| Compound | Space group | Method | Shear modulus μ [GPa] |
|---|---|---|---|
| As3Be2SbSi2 | Pmma | ML-r²SCAN | 57 |
| Au5Sb3Ti10 | C2/m | ML-r²SCAN | 53 |
| ScTa4Ru5 | P4/mmm | ML-r²SCAN | 78 |
| C3IrZn4 | R-3m | ML-r²SCAN | 64 |